# Properties predicted by machine learning for known or invented materials (not calculations)

| Formula | Space group | System | Method | Remark | Result |
|---|---|---|---|---|---|
| Si0.68Ti0.18La0.14OxNy glass (N/(N+O) = 0.18) | - | - | ML-HSE06 hybrid DFT | a learned potential made the glass | predicted gap with tail states 3.61 eV |
| BaSrLaFe3 | P4/mmm, #123 | - | ML-r2SCAN meta-GGA | - | intraband plasma frequency 2.07 eV |
| Si2OSe3 | Cm, #8 | - | ML-r2SCAN and r2SCAN+rVV10 | - | static ε_r 5.28 |
| amorphous Si77La14Na9 oxide | - | - | ML-r2SCAN with HSE06's shift | a learned potential made the glass; this method failed a lab check | predicted Tauc optical gap 6.60 eV |
| H12C5S5N8 | P21/m | - | ML-HSE06 hybrid DFT | - | electronic dielectric constant 3.10 |
| tetragonal AuI (001) grown on cubic Ge (111), lattice match 3 | - | - | ML-r2SCAN+rVV10 | this method failed a lab check | W_sep 0.37 J m-2 |
| SmHfO4 | I4122, #98 | - | ML-HSE06 hybrid DFT | 4f levels left out | predicted VBM–CBM gap 4.87 eV |
| Ni2BSn | Immm, #71 | - | ML-r2SCAN meta-GGA | - | predicted VBM–CBM gap 0.00 eV |
| Mg3Sn3O6N2 | R-3m, #166 | (01-12) surface | ML-r2SCAN meta-GGA | - | valence band maximum below the vacuum level 5.65 eV |
| Ti3AuC4 | Pm-3m, #221 | - | ML-r2SCAN meta-GGA | - | mean linear CTE at room temperature 8.4 ppm/°C |
| S26Sb21Te53 glass | - | - | ML-r2SCAN+D3 | a learned potential made the glass | formation energy per atom -0.01 eV per atom |
| CrAu4 | P-31m, #162 | - | ML-r2SCAN meta-GGA | - | electron-phonon resistivity at 300 K 11.5 μΩ-cm |